* amorphous ZnO0.273N0.485: ML-r2SCAN meta-GGA (remark: a learned potential made the glass) low-frequency dielectric constant 14.6
* amorphous B58Y27Si15 oxide: ML-r2SCAN meta-GGA (remark: a learned potential made the glass) low-frequency dielectric constant 7.7
* amorphous Bi59Lu32Nb9 oxide: ML-r2SCAN meta-GGA (remark: a learned potential made the glass) low-frequency dielectric constant 21.8
* amorphous Ge34Se52Sb14: ML-r2SCAN meta-GGA (remark: a learned potential made the glass) low-frequency dielectric constant 19.3
* amorphous Si9Sb91: ML-r2SCAN meta-GGA (remark: a learned potential made the glass) low-frequency dielectric constant 31.1
* amorphous Nb82Bi18 oxide: ML-r2SCAN meta-GGA (remark: a learned potential made the glass) low-frequency dielectric constant 25.8
* amorphous Sn77Zr23 oxynitride with 39% N: ML-r2SCAN meta-GGA (remark: a learned potential made the glass) low-frequency dielectric constant 22.4
* amorphous 93SiO2-7GeO2 (mol%): ML-r2SCAN meta-GGA (remark: a learned potential made the glass) low-frequency dielectric constant 3.86
* amorphous Zr67Sr27Sc6 oxynitride with 20% N: ML-r2SCAN meta-GGA (remark: a learned potential made the glass) low-frequency dielectric constant 20.7
* amorphous Bi61Se22Nb17 oxide: ML-r2SCAN meta-GGA (remark: a learned potential made the glass) low-frequency dielectric constant 25.6
* amorphous 58.7Ta2O5-33.7Al2O3-7.7TeO2 (mol%): ML-r2SCAN meta-GGA (remark: a learned potential made the glass) low-frequency dielectric constant 13.6
* amorphous 88.9ZnO-6.1In2O3-5Al2O3 (mol%): ML-r2SCAN meta-GGA (remark: a learned potential made the glass) low-frequency dielectric constant 12.3
* amorphous B0.53Si0.47O1.198N0.358: ML-r2SCAN meta-GGA (remark: a learned potential made the glass) low-frequency dielectric constant 4.16
* amorphous 81ZnO-19Al2O3 (mol%): ML-r2SCAN meta-GGA (remark: a learned potential made the glass) low-frequency dielectric constant 10.7
* amorphous 84.8Al2O3-5.7Ta2O5-9.5SrO (mol%): ML-r2SCAN meta-GGA (remark: a learned potential made the glass) low-frequency dielectric constant 9.3
* amorphous 62.6In2O3-30.9ZnO-6.5WO3 (mol%): ML-r2SCAN meta-GGA (remark: a learned potential made the glass) low-frequency dielectric constant 16.6